Compound	Space group	Theory	ε2 at 0.5 eV excluding the intraband (Drude) term
orthorhombic Ga3Zr4Mg2	No. 64	ML-DFT (r2SCAN)	63
orthorhombic In3Au2RuY2Ca	No. 38	ML-DFT (r2SCAN)	71
YHf2Zn6	P6/mmm	ML-DFT (r2SCAN)	41
laitakarite (Bi4Se2S)	-	ML-r²SCAN+rVV10	26
orthorhombic Ga3Ti2Hf	No. 25	ML-DFT (r2SCAN)	50
tetragonal Sn16Ir4Ba3	No. 139	ML-DFT (r2SCAN)	79
tetragonal Zn2Tc5W7Si22	No. 75	ML-DFT (r2SCAN)	10
orthorhombic Au6Ag3Ni	No. 58	ML-DFT (r2SCAN)	99
orthorhombic In2IrSc8	No. 71	ML-DFT (r2SCAN)	43
triclinic Ag2BSSe4	No. 1	ML-r²SCAN+rVV10	14
MoPd9Mg2	P4/mmm	ML-DFT (r2SCAN)	75
monoclinic Ag3B	No. 12	ML-DFT (r2SCAN)	62